These calculated values have been blurred a little, so none is exact.

This section concerns a pair made of C substituting for O and F in an interstitial position in alpha-quartz SiO₂ (P3₂21) (remark: C_O–F_i can rearrange into a lower defect; F_i can rearrange into a lower defect), whose binding energy (positive if they attract) (between neutral defects) in approximate HSE06 hybrid DFT is about 4.95 eV.
Note that the approximate HSE06 hybrid DFT shift of the band offsets (GaAs less Ge) for Si_Ge at the GaAs/Ge(110) heterointerface (impurity sheet density 1.46×10¹⁴ cm⁻²) is about -0.03 eV.
Here the transition level above valence band (+1/0) for La on Zr's site next to W on Hf's site in HfZrO4 (Pc, an ordered alloy) is given by approximate PBE0 as about 3.55 eV.
For the Nb₂AlC/GaP(100) metal-semiconductor junction (remark: this method failed its lab check), approximate r2SCAN with HSE06 band edges gives the hole barrier as 1.5 eV.
The approximate r2SCAN with HSE06 band edges data give the electron barrier for the Ni₂Ga₃/AlP(001) metal-semiconductor junction (remark: this method failed its lab check) as 1.03 eV.
The approximate HSE06 hybrid DFT transition level above valence band (-1/-3) for a pair made of Si substituting for La and interstitial O in hexagonal La₂O₃ (remark: the host may rearrange around Si_La–O_i(-3)) is 4.90 eV.
Using approximate r2SCAN with HSE06 band edges, we find that the electron barrier for ZrC on N-terminated diamond(001) (remark: this method failed its lab check) is 3.2 eV.
As for the Ru (10-12) GB with V_Ru (tight site, 3× cell), the segregation energy per defect with approximate r2SCAN (Ansatz, relaxing) comes out at about -1.2 eV.
The table lists the approximate HSE06 hybrid DFT metastable transition level below conduction band (-1/-2) for a pair made of B substituting for Si and Li in an interstitial position in α-quartz SiO₂ (P3₂21) (remark: the host may rearrange around B_Si–Li_i(-2); some electrons of B_Si–Li_i(-2) may be the host's own; B_Si–Li_i(-2) may not be converged) as about 0.88 eV.
The approximate HSE06 hybrid DFT number for the metastable transition level above valence band (-3/-4) of Sr on Hf's site next to Sr on Hf's site in HfO2 (Pca21) is 1.56 eV.
